{"compound": "C4H5BFr2O7", "space_group": "P42/nmc", "method": "ML-r²SCAN+rVV10", "estimated E_gap [eV]": 5.01}
{"compound": "(013)-oriented orthorhombic HfRbAsSe surface", "space_group": "Pmmn", "method": "ML-DFT (r2SCAN)", "surface energy [J m⁻²]": 0.38}